Machine-learning estimates, not calculations

ML-r2SCAN+rVV10 predicts that Cu3Al(001) grown on BaAg5(0001) has a work of interfacial separation of 2.21 J/m². ML-r2SCAN+rVV10 predicts that MgSb2O6(101) grown on GaF3(10-14) has a work of interfacial separation of 1.08 J/m². ML-r2SCAN+rVV10 gives ZrB2(0001) grown on YCu5(0001) a work of interfacial separation of 4.35 J/m². ML-r2SCAN+rVV10 predicts that Nb(110) grown on BP(100) (remark: this method failed a lab check: work of separation) has a work of interfacial separation of 4.08 J/m². ML-r2SCAN+rVV10 gives AlB2-type YSi2(11-20) grown on SrPd5(10-10) a work of interfacial separation of 3.81 J/m². ML-r2SCAN+rVV10 predicts that MoC(11-20) grown on LiZn(111) has a work of interfacial separation of 2.37 J/m². ML-r2SCAN+rVV10 predicts that GeF2(101) grown on Ba3Nb2O8(0001) has a work of interfacial separation of 0.79 J/m². ML-r2SCAN+rVV10 gives TiSi(001) grown on TiIr3(110) a work of interfacial separation of 4.56 J/m². ML-r2SCAN+rVV10 gives Al(111) grown on rhombohedral LaAlO3(0001) (remark: this method failed a lab check: work of separation) a work of interfacial separation of 1.34 J/m². ML-r2SCAN+rVV10 gives P63/mmc Pr(0001) on P42/mnm FeF2(001) (remark: this method failed a lab check: work of separation) a work of interfacial separation of 2.58 J/m². ML-r2SCAN+rVV10 gives I4/mcm Cr5B3(112) on P63/mmc C(0001) a work of interfacial separation of 1.53 J/m². ML-r2SCAN+rVV10 gives P21/c Pd7Se2(10-1) on I4/mmm Na4OI2(001) (remark: this method failed a lab check: work of separation) a work of interfacial separation of 0.55 J/m². ML-r2SCAN+rVV10 predicts that CuAu3(111) grown on ScPt3(111) has a work of interfacial separation of 3.4 J/m². ML-r2SCAN+rVV10 gives Be(0001) grown on CuCrO2(11-20) (remark: this method failed a lab check: work of separation) a work of interfacial separation of 1.76 J/m². ML-r2SCAN+rVV10 gives YGe3(010) grown on ThNi2(10-11) a work of interfacial separation of 3.03 J/m². ML-r2SCAN+rVV10 predicts that cubic C(110) grown on ScAlN2(110) [wurtzite (10-10)] has a work of interfacial separation of 3.19 J/m². ML-r2SCAN+rVV10 predicts that BiF3(010) grown on ScN(100) has a work of interfacial separation of 0.79 J/m². ML-r2SCAN+rVV10 gives Sb(0001) bonded to TiSi2(111) (C49 type) (remark: this method has passed no lab check, and failed one on pairs that react) a work of separation (WoS) of 0.78 J/m². ML-r2SCAN+rVV10 predicts that P4/nmm InBi(001) on Im-3m Ta(100) has a work of interfacial separation of 2.56 J/m². ML-r2SCAN+rVV10 predicts that PbSe(110) grown on Zn2SnO4(100) [spinel (110)] has a work of interfacial separation of 1.19 J/m². ML-r2SCAN+rVV10 predicts that PaN(111) grown on In4Sn3O12(01-1) (remark: this method failed a lab check: work of separation) has a work of interfacial separation of 6.84 J/m². ML-r2SCAN+rVV10 predicts that CsF(100) grown on LiH(100) has a work of interfacial separation of 0.28 J/m². ML-r2SCAN+rVV10 predicts that AlTaO4(010) grown on RbSmSe2(10-14) has a work of interfacial separation of 0.97 J/m². ML-r2SCAN+rVV10 gives Fm-3m TaC(100) on Im-3m Mo(110) a work of interfacial separation of 3.77 J/m².